These calculated values have been blurred a little, so none is exact.

[approximate dielectric-dependent hybrid + spin-orbit coupling] The conduction band offset Ec(SrZr0.75Hf0.25O3) − Ec(Ca0.5Pb0.5Zr0.5Sn0.5O3) for the interface of Ca0.5Pb0.5Zr0.5Sn0.5O3 with SrHf0.25Zr0.75O3 (substrate: Ca0.5Pb0.5Zr0.5Sn0.5O3(001)) (remark: this method failed a lab check: barrier for electrons) is 0.33 eV.
Going by approximate PBE0, the transition level ε(0/+) measured from the VBM for Ti on Hf's site next to Zr on Hf's site in monoclinic HfO2 (P21/c) should be about 0.9 eV.
Based on approximate HSE06, the highest transition-state energy among solute hops for the In–vacancy pair moving on the Ga sublattice in GaP (q = -3) (remark: The r2SCAN search in 216 sites also met a path whose top is at only about 2.1 eV) is estimated at 2.15 eV.
As for the Mg_Hf–W_Hf complex in monoclinic HfO2 (remark: the host may rearrange around Mg_Hf–W_Hf(+2)), the pairing energy ((Mg_Hf–W_Hf) (q = +2) from Mg_Hf (q = 0) + W_Hf (q = +2), energy released on pairing) with approximate PBE0 comes out at about 0.55 eV.
As for the B_Si–B_Si complex in 3C-SiC, the pairing energy (neutral defects, energy released on pairing) with approximate HSE06 comes out at about 0.9 eV.
The approximate r2SCAN data give the segregation free energy at grain boundaries (ΔF_seg) for Ni alloyed with Cl (T = 750 K) as about -1.23 eV.
We consider As diffusing interstitially in fluorite-type CaF2 (q = +3) (remark: 3 of the search's elastic bands or relaxations gave no result, which could hide a lower path; r2SCAN's barrier changed by -0.37 eV from the smaller supercell to the larger, so it may not be converged in the cell's size; The lowest form's or the saddle's largest moves, in the smaller cell and then in HSE06, add up to over 0.8 Å, so HSE06's value is less sure), for which the approximate r2SCAN 3D migration barrier is 3.3 eV.
With approximate r2SCAN, the lowest energy found relative to the nearest-neighbour configuration for defects 4.4 Å apart in charge state +2 for the F_O–Sn_Ga complex in β-Ga2O3 is about -0.67 eV.
The table lists the approximate HSE06 + spin-orbit coupling valence band offset Ev(InAs0.625P0.375) − Ev(Al0.0625Ga0.9375Sb) for the interface of InP0.375As0.625 with Ga0.9375Al0.0625Sb (substrate: GaSb(001)) as about -0.72 eV.
Here the metastable transition level ε(+/2+) measured from the VBM for Sn on In's site next to a vacancy of O in InGaZnO4 (P2/m, an ordered alloy) is given by approximate r2SCAN as about 0.86 eV.
Density functional theory with approximate r2SCAN+rVV10 with HSE06 band edges puts the conduction band offset Ec(GaSe) − Ec(BaTe) for BaTe(100) with a GaSe(0001) (P63/mmc) overlayer at about -0.8 eV.
With approximate r2SCAN, the 3D migration barrier for Au diffusing interstitially in garnet Y3Al5O12 (q = -1) (remark: r2SCAN's barrier changed by +0.37 eV from the smaller supercell to the larger, so it may not be converged in the cell's size; In r2SCAN a form with the displaced host atom further from the guest, or the host further rearranged, lies up to 0.9 eV below the lowest compact form) is 1.42 eV.
